Crystal & Space group & Functional & Result \\
\hline
orthorhombic Zr$_2$Nb$_3$Te & Immm & ML-r2SCAN+rVV10 & λ × ρ$_0$ 14.2 ×10⁻¹⁶ Ω m² \\
tetragonal Bi$_2$AgPm & P4/nmm & ML-r2SCAN+rVV10 & Fermi-level density of states 0.293 per eV per atom \\
trigonal BaScCsBr$_6$ & P312 & ML-r2SCAN+rVV10 & ab-plane effective electron mass 25.7 mₑ \\
orthorhombic ZnZrY & Cmcm & ML-r²SCAN & Im ε$_{inter}$ at ħω = 1.5 eV 22.7 \\
monoclinic YAgAs$_2$O$_7$ & C2 & ML-r2SCAN shifted to the HSE06 gap & estimated onset–gap separation (E$_{onset}$ − E$_{gap}$) 0.821 eV \\
La4Pd2PtZn & R-3m & ML-r²SCAN & 13 component of the elastic stiffness tensor in Voigt notation 55 GPa \\
rhombohedral CePbBa$_2$O$_6$ & R$\bar{3}$ & ML-r2SCAN+U & energy of the lowest non-ferromagnetic order relative to the ferromagnetic state -4 meV per magnetic atom \\
rhombohedral Ra$_9$Sb$_4$Te$_2$N$_4$ & R$\bar{3}$m & ML-r2SCAN+rVV10 & cohesive energy E$_c$ including the spin-orbit interaction 3.71 eV atom⁻¹ \\